At the ML-r²SCAN with spin–orbit coupling level, CsYbBr3 (Pm-3m) shows a r2SCAN+SOC band gap of 0.4 eV.
At the ML-r²SCAN with spin–orbit coupling level, K2RbBr3F18 (Pm) shows a r2SCAN+SOC band gap of 3.8 eV.
According to ML-r²SCAN with spin–orbit coupling, BaAl2Te4 (I422) has a r2SCAN+SOC band gap of 1.8 eV.
At the ML-r²SCAN with spin–orbit coupling level, Nd$_2$PmPa$_3$O$_{12}$ (Fddd) (remark: 4f levels left out) shows a r2SCAN+SOC band gap of 3.2 eV.
According to ML-r²SCAN with spin–orbit coupling, Rb3La2AcS6 (C2/m) has a r2SCAN+SOC band gap of 3.0 eV.
At the ML-r²SCAN with spin–orbit coupling level, Np$_2$YAgS$_5$ (Pnma) shows a r2SCAN+SOC band gap of 0.8 eV.
According to ML-r²SCAN with spin–orbit coupling, ordered AlGa$_2$PSe$_{2.625}$S$_{0.375}$ (P$\bar{1}$) has a r2SCAN+SOC band gap of 1.9 eV.
According to ML-r²SCAN with spin–orbit coupling, Na$_6$Zn$_2$H$_{18}$Pt (P2$_1$/c) has a r2SCAN+SOC band gap of 3.8 eV.
At the ML-r²SCAN with spin–orbit coupling level, HfZrRh2Bi2 (Pm) shows a r2SCAN+SOC band gap of 0.8 eV.
At the ML-r²SCAN with spin–orbit coupling level, Fr$_4$KCl$_5$ (I4/m) shows a r2SCAN+SOC band gap of 4.9 eV.
At the ML-r²SCAN with spin–orbit coupling level, Se(AsO$_4$)$_2$ (C2/m) shows a r2SCAN+SOC band gap of 2.0 eV.
At the ML-r²SCAN with spin–orbit coupling level, Sr$_2$CeHfO$_6$ (P2$_1$/c) shows a r2SCAN+SOC band gap of 2.4 eV.